According to ML-r2SCAN with HSE06 band edges, the Mg<sub>2</sub>Au–InGaAs<sub>2</sub>(110) interface (remark: this method failed a lab check) has an n-type Schottky barrier of -0.1 eV. According to ML-r2SCAN with HSE06 band edges, the Pt<sub>2</sub>Ge–InAlAs<sub>2</sub>(001) interface (remark: this method failed a lab check) has an n-type Schottky barrier of 0.7 eV.